Machine-learning estimates, not calculations

compound; theory; remark; result
cubic LaRh2 (111) on a tetragonal InPS4 (100) substrate; estimated r2SCAN+rVV10; this method failed a lab check: work of separation; work of interfacial separation 3.07 J/m²
TaN (10-10) (P-62m) on a cubic LaAlO3 (110) substrate; estimated r2SCAN+rVV10; this method failed a lab check: work of separation; work of interfacial separation 3.01 J/m²
CuPd(110) on Si-ended W5Si3(110) (W5Si3 structure); estimated r2SCAN+rVV10; this method has passed no lab check, and failed one on pairs that react; work of separation (WoS) 3.57 J/m²
hexagonal LiPd (0001) on a hexagonal NbN (10-10) substrate; estimated r2SCAN+rVV10; -; work of interfacial separation 2.59 J/m²
orthorhombic LaRh (010) on a L21 Co2FeAl (110) substrate; estimated r2SCAN+rVV10; -; work of interfacial separation 2.58 J/m²
monoclinic TaSb2 (20-1) on a B2 TbMg (100) substrate; estimated r2SCAN+rVV10; -; work of interfacial separation 2.61 J/m²
fcc Pd (100) on an orthorhombic CsO (011) substrate; estimated r2SCAN+rVV10; this method failed a lab check: work of separation; work of interfacial separation 0.61 J/m²
trigonal Co2AlSi2 (0001) on a fcc Al (111) substrate; estimated r2SCAN+rVV10; -; work of interfacial separation 2.14 J/m²
L12 CuAu3 (110) on a fcc Ag (100) substrate; estimated r2SCAN+rVV10; -; work of interfacial separation 2.48 J/m²
cubic CdTe (110) on a tetragonal ZnF2 (110) substrate; estimated r2SCAN+rVV10; -; work of interfacial separation 0.61 J/m²
trigonal SiTe2 (01-11) on a tetragonal BaSrTi2O6 (110) [perovskite (100)] substrate; estimated r2SCAN+rVV10; this method failed a lab check: work of separation; work of interfacial separation 0.47 J/m²
I4/mmm In(001) on P-421m AgYTe2(001); estimated r2SCAN+rVV10; this method failed a lab check: work of separation; work of interfacial separation 0.51 J/m²